These calculated values have been blurred a little, so none is exact.

In the approximate HSE06 description of the La_Zr–Y_Zr center in zircon (ZrSiO4), the binding energy (positive if bound) for neutral pair from neutral constituents is 0.1 eV.
What does approximate HSE06 give for the binding energy (positive if bound) for neutral pair from neutral constituents of the Cl_S–Ta_Mo center in molybdenite (MoS2) (P63/mmc)? 1.8 eV.
The table lists the approximate HSE06 binding energy (positive if bound) for neutral pair from neutral constituents for the Al_Si–C_i center in 4H-SiC as 2.28 eV.
Within approximate HSE06, the binding energy (positive if bound) for neutral pair from neutral constituents for the Li_Mg–H_i center in MgO comes to 5.84 eV.
Estimated binding energy (positive if bound) for neutral pair from neutral constituents for the B_C–H_i center in C (Fd-3m) (approximate HSE06): about 3.89 eV.
Approximate HSE06 puts the binding energy (positive if bound) for neutral pair from neutral constituents for the Ag_Cd–Cl_Te center in CdTe at about 2.04 eV.
For the C_N–Zn_Al center in AlN, we find the approximate HSE06 binding energy (positive if bound) for neutral pair from neutral constituents to be about 0.97 eV.
The binding energy (positive if bound) for neutral pair from neutral constituents for the C_O–Zn_In center in c-In2O3, according to approximate HSE06, is 3.86 eV.
Going by approximate HSE06, the binding energy (positive if bound) for neutral pair from neutral constituents for the As_Ga–v_Ga center in GaAs (remark: As_Ga–v_Ga can rearrange into a lower defect; v_Ga can rearrange into a lower defect) should be about 2.39 eV.
Going by approximate HSE06, the binding energy (positive if bound) for neutral pair from neutral constituents for the C_Si–N_C center in 3C-SiC should be 0.63 eV.
Question: For the F_O–v_O center in tetragonal GeO2, what is the binding energy (positive if bound) for neutral pair from neutral constituents in approximate HSE06? Answer: about 0.4 eV.
Next is the N_O–H_i center in cuprite Cu2O, where approximate HSE06 puts the binding energy (positive if bound) for neutral pair from neutral constituents at 1.47 eV.
Result for the La_Zr–Sc_Hf center in ZrHfO4 (Pc, long-range-ordered alloy), approximate HSE06 level, binding energy (positive if bound) for neutral pair from neutral constituents: about 1.20 eV.
We report the approximate HSE06 binding energy (positive if bound) for neutral pair from neutral constituents for the Sb_Si–Sb_Si center in Si as -0.14 eV.
